Machine-learning estimates, not calculations

crystal  symmetry  case  method  remark  (-1/-2) charge transition level below the CBM [eV]
InGaZnO4  #10  Na_In-V_In pair, ordered alloy  surrogate HSE06 hybrid DFT  shallow levels aren't counted  1.55